Machine-learning estimates, not calculations

Compound & Theory & Remark & Result \\
\hline
TiO$_{2}$(110) [P4$_{2}$/mnm]/orthorhombic Si$_{2}$N$_{2}$O(110) stack & ML-r2SCAN+rVV10 & - & separation work 1.36 J/m2 \\
trigonal BaMg$_{2}$P$_{2}$(10$\bar{1}$1)/cubic C(111) stack & ML-r2SCAN+rVV10 & - & separation work 1.55 J/m2 \\
I-42m Cu2CdSiTe4(001) on Fm-3m BaO(100) & ML-r2SCAN+rVV10 & - & separation work 0.6 J/m2 \\
Re(0001) on SiC(10−10) (4H structure) & ML-r2SCAN+rVV10 & this method failed its lab check & ideal work of separation (W$_{sep}$) 3.62 J/m2 \\
cubic LaRh$_{2}$(100)/Cu3Au-type VIr$_{3}$(100) stack & ML-r2SCAN+rVV10 & - & separation work 4.85 J/m2 \\
cubic Ta$_{3}$Al$_{2}$C(110)/pyrochlore Gd$_{2}$Ti$_{2}$O$_{7}$(110) stack & ML-r2SCAN+rVV10 & this method failed a lab check: work of separation & separation work 2.03 J/m2 \\
cubic ZrRh$_{3}$(110)/cubic PtSn$_{2}$(111) stack & ML-r2SCAN+rVV10 & - & separation work 3.3 J/m2 \\
cubic PbSe(100)/NaCl-type NaI(100) stack & ML-r2SCAN+rVV10 & - & separation work 0.46 J/m2 \\
rock salt-type NaCl(110) with a Sr(111) overlayer & ML-r2SCAN+rVV10 & this method failed a lab check: a work of adhesion's change between two substrates & ideal work of separation (W$_{sep}$) 0.45 J/m2 \\
MgCu2-type NdPt$_{2}$(111)/tetragonal Mo$_{5}$Si$_{3}$(110) stack & ML-r2SCAN+rVV10 & - & separation work 3.52 J/m2 \\
Mo-terminated rhombohedral MoB2-type MoB$_{2}$(0001) with a Sr(111) overlayer & ML-r2SCAN+rVV10 & this method has passed no lab check, and failed one on pairs that react & ideal work of separation (W$_{sep}$) 2.06 J/m2 \\
Pnma PtGe(001) on P21/m Ir4Si5(001) & ML-r2SCAN+rVV10 & - & separation work 3.42 J/m2 \\
orthorhombic Ir$_{2}$Si(001)/rhombohedral MgTiO$_{3}$(01$\bar{1}$2) stack & ML-r2SCAN+rVV10 & this method failed a lab check: work of separation & separation work 1.33 J/m2 \\
P63/mmc V2AlC(0001) on P-3m1 AgScSe2(10-10) & ML-r2SCAN+rVV10 & this method failed a lab check: work of separation & separation work 2.79 J/m2 \\
Fm-3m Ca(110) on P63/mmc MoTe2(0001) & ML-r2SCAN+rVV10 & this method failed a lab check: work of separation & separation work 0.87 J/m2 \\
rhenium diboride-type ReB$_{2}$(11$\bar{2}$0) with a Cu(111) overlayer & ML-r2SCAN+rVV10 & this method has passed no lab check, and failed one on pairs that react & ideal work of separation (W$_{sep}$) 3.88 J/m2 \\
anti-ThCr2Si2-type Gd$_{2}$BiO$_{2}$(001)/tetragonal Ba$_{2}$SnO$_{4}$(001) stack & ML-r2SCAN+rVV10 & this method failed a lab check: work of separation & separation work 1.44 J/m2 \\
cubic Mo$_{3}$Ga(110)/body-centered cubic V(110) stack & ML-r2SCAN+rVV10 & - & separation work 5.4 J/m2 \\
anti-CdI2-type Nb$_{2}$C(0001) with a Cd(0001) overlayer & ML-r2SCAN+rVV10 & this method has passed no lab check, and failed one on pairs that react & ideal work of separation (W$_{sep}$) 2.91 J/m2 \\
P6/mmm ThNi2(10-11) on Fm-3m ThP(100) & ML-r2SCAN+rVV10 & - & separation work 2.14 J/m2 \\
cubic HfN(100)/hexagonal Co(10$\bar{1}$0) stack & ML-r2SCAN+rVV10 & - & separation work 3.3 J/m2 \\
orthorhombic PtGe(001)/full-Heusler Co$_{2}$FeAl(110) stack & ML-r2SCAN+rVV10 & - & separation work 2.91 J/m2 \\
P42/mnm CrO2(110) on Fm-3m Mg2Ge(110) & ML-r2SCAN+rVV10 & this method failed a lab check: work of separation & separation work 2.44 J/m2 \\
C40-type TaSi$_{2}$(11$\bar{2}$1) with a W(110) overlayer & ML-r2SCAN+rVV10 & this method has passed no lab check, and failed one on pairs that react & ideal work of separation (W$_{sep}$) 4.58 J/m2 \\
film of fcc Cu(111) on cubic Tl2PtCl6(111) & ML-r2SCAN+rVV10 & this method failed a lab check: work of separation & separation work 1.11 J/m2 \\
orthorhombic Ta$_{5}$B$_{6}$(010)/hexagonal WC(10$\bar{1}$0) stack & ML-r2SCAN+rVV10 & - & separation work 5.1 J/m2 \\
tetragonal MoSi$_{2}$(101)/tetragonal Ni$_{3}$P(110) stack & ML-r2SCAN+rVV10 & - & separation work 3.33 J/m2 \\
Pnma TiSi(001) on R-3m PdCoO2(0001) & ML-r2SCAN+rVV10 & - & separation work 4.86 J/m2 \\
hexagonal Zn(0001)/cubic InSb(111)A stack & ML-r2SCAN+rVV10 & this method failed a lab check: work of separation & separation work 0.7 J/m2 \\
C49 ZrSi$_{2}$(010)/tetragonal CoSn$_{2}$(101) stack & ML-r2SCAN+rVV10 & - & separation work 2.25 J/m2 \\
Im-3m W(110) on Cmcm Hf3AlN(001) & ML-r2SCAN+rVV10 & - & separation work 4.33 J/m2 \\
tetragonal Pt$_{2}$Si(101)/TiSi$_{2}$(021) [Cmcm] stack & ML-r2SCAN+rVV10 & - & separation work 2.79 J/m2 \\